monoclinic Zn<sub>3</sub>Te<sub>2</sub>Se in Cc, Li<sub>Zn</sub> by ML-DD-RSH-CAM (remark: further charges may be stable) => acceptor level (0/−) above E<sub>v</sub> 0.03 eV
triclinic HgC<sub>3</sub>NH<sub>4</sub>Br<sub>2</sub> in P-1, Ga<sub>N</sub> by ML-HSE06 hybrid DFT (remark: further charges may be stable) => acceptor level (0/−) above E<sub>v</sub> 2.68 eV
monoclinic Ba<sub>2</sub>CaMoO<sub>6</sub> in C2/m, Mn<sub>Mo</sub> by ML-r2SCAN with HSE06 band edges (remark: further charges may be stable) => acceptor level (0/−) above E<sub>v</sub> 1.16 eV
GaAl3N4 in Cm, N vacancy by ML-HSE06 hybrid DFT (remark: further charges may be stable) => acceptor level (0/−) above E<sub>v</sub> 4.34 eV
monoclinic TlCu<sub>4</sub>GeS<sub>4</sub> in P2<sub>1</sub>, V<sub>Tl</sub> by ML-r2SCAN with HSE06 band edges (remark: further charges may be stable) => acceptor level (0/−) above E<sub>v</sub> 0.03 eV
monoclinic RhAs<sub>2</sub> in P2<sub>1</sub>/c, Sn<sub>As</sub> by ML-r2SCAN with HSE06 band edges (remark: further charges may be stable) => acceptor level (0/−) above E<sub>v</sub> 0.00 eV
hexagonal BeTe in P6<sub>3</sub>mc, F<sub>Te</sub> by ML-r2SCAN with HSE06 band edges (remark: further charges may be stable) => acceptor level (0/−) above E<sub>v</sub> 1.86 eV
Bi3O4Br in Cmcm, Br on O's site by ML-r2SCAN with HSE06 band edges (remark: further charges may be stable) => acceptor level (0/−) above E<sub>v</sub> 3.05 eV
orthorhombic BaHfWO<sub>6</sub> in Pnnm, W<sub>Hf</sub> by ML-r2SCAN with HSE06 band edges (remark: further charges may be stable) => acceptor level (0/−) above E<sub>v</sub> 4.10 eV
monoclinic RbGaCr<sub>2</sub>O<sub>8</sub> in C2/m, Mn<sub>Ga</sub> by ML-r2SCAN with HSE06 band edges (remark: further charges may be stable) => acceptor level (0/−) above E<sub>v</sub> 3.14 eV
PdGeO4 in C2/m, Ru on Ge's site by ML-HSE06 hybrid DFT (remark: further charges may be stable) => acceptor level (0/−) above E<sub>v</sub> 2.62 eV
tetragonal ordered CuIn<sub>0.5</sub>Al<sub>0.5</sub>S<sub>2</sub> in I-42m, Br<sub>S</sub> by ML-HSE06 hybrid DFT (remark: further charges may be stable) => acceptor level (0/−) above E<sub>v</sub> 1.68 eV